Estimates, from a fitted model

For each compound: ML-estimated Debye temperature [K]; ML-estimated total thermal conductivity [W/m·K]
strontium copper germanide (SrCu4Ge12) 315 15.4
hafnium zirconium bromide (Hf0.92Zr0.08Br3.23) 133 0.89
ytterbium vanadium sulfide (YbVS3) 321 2.07
Sr2CuTe0.54W0.46O6 396 2.15
Be-Bi compound Be2Bi (P63/mmc, No. 194) 276 19.4
NbMo2Si2C 489 18.2
Ba-Sr-Pb compound Ba0.22Sr0.78Pb3 133 14.2
Cu5S3 282 2.84
Er-Mg-Co compound ErMg2Co9 343 17.6
Y-Sn-Bi compound YSnBi 205 15.3
La-Fe-Pt compound La2FePt2 175 3.91
NbAg0.4Te1.8Co0.2 178 0.97
Sc-Ni compound Sc0.6Ni0.4 287 3.52
Ce7Ni6.4Ge1.6Ga6 (P6/m, No. 175) 250 1.71
tantalum iridium silicide (TaIr2Si2) 265 16.3
lanthanum silver copper telluride (LaAg0.2Cu0.2Te2) 204 0.79
rubidium silver tin sulfide (RbAg15SnS10) 158 0.235
Ni3SiZn 384 20.4
aluminum boride (Al3B2) 684 161
molybdenum zirconium oxide (Mo0.98Zr0.02O2) 586 13.6
CuZn2P2O8 427 3.03
BaCo6 291 15.8
Si0.1TePb0.9 167 1.41
N3F2Fe2 400 5.8
tantalum zirconium silicide (TaZrSi) 370 25.7
strontium lanthanum germanide (SrLaGe) 224 1.68
calcium magnesium titanium oxide (CaMgTi2O7) 642 2.34
lanthanum chromium titanium arsenide (LaCr0.92Ti0.08As3) 282 3.26
gadolinium platinum phosphide (GdPt2P2) (I4/mmm, No. 139) 257 15.3
EuSi3Pd 341 17.8
Fe1.7Al0.3 440 32.6
TiGaFe 431 10.7